ML estimates for known or invented materials (not calculations):

ML-DFT (r2SCAN) predicts that AlNi9U2 [Immm] has an estimated bandgap energy of 0.00 eV. ML-DFT (r2SCAN) predicts that Ca3LaRu6Y14Zr [Fm-3m] has an estimated bandgap energy of 0.00 eV. ML-r2SCAN+rVV10 predicts that H22I6N2Sn8 [P-1] has an estimated bandgap energy of 1.99 eV. ML-r2SCAN+rVV10 gives GaLa4OSb [Cmcm] an estimated bandgap energy of 0.00 eV. ML-DFT (r2SCAN) predicts that Cu4Ga8Sr [I4/mmm] has an estimated bandgap energy of 0.00 eV. ML-DFT (r2SCAN) gives O2PtZn7 [P-4m2] an estimated bandgap energy of 0.00 eV. ML-DFT (r2SCAN) gives Y3Zr4 [I4/mmm] an estimated bandgap energy of 0.00 eV. ML-DFT (r2SCAN) predicts that Au2CdIn2 [P6_3/mmc] has an estimated bandgap energy of 0.00 eV. ML-DFT (r2SCAN) predicts that ordered Rb0.5Na0.5CaLu3O6 [P-1] has an estimated bandgap energy of 4.23 eV. ML-DFT (r2SCAN) predicts that La2Au4Zn3Ge [P-4m2] has an estimated bandgap energy of 0.00 eV. ML-DFT (r2SCAN) predicts that CTi2Zr [Cm] has an estimated bandgap energy of 0.00 eV. ML-r2SCAN+rVV10 predicts that AuBr14Cs2InRb2 [P-43m] has an estimated bandgap energy of 0.88 eV.